Machine-learning estimates, not calculations

A Ni–Cu defect pair (Ni<sub>i</sub>–Cu<sub>i</sub>) in monoclinic hafnium dioxide was studied in ML-predicted hybrid DFT (HSE06), where its pair binding energy for neutral defects (positive if bound) equals 0.56 eV.
Within ML-predicted hybrid DFT (HSE06), a Li–C defect pair (LiAl–CAl) in α-aluminium oxide (space group No. 167) is found to have a pair binding energy for (C<sub>Al</sub>–Li<sub>Al</sub>)[0] from C<sub>Al</sub>[+1] + Li<sub>Al</sub>[-1] (positive if bound) of 1.65 eV.